Rb3SiBi7Se3O11 (P6_3)
functional: ML-r2SCAN meta-GGA
electron effective mass: 0.8 m_0

interface between Ti2Ga and BAs(001)
functional: ML-r2SCAN meta-GGA
interfacial energy σ: 0.7 J m-2

Ca3LaSb3 (P213)
functional: ML-r2SCAN meta-GGA
static dielectric constant: 24

TaO(PO4) (Imm2)
functional: ML-r2SCAN and HSE06
ε∞: 3.3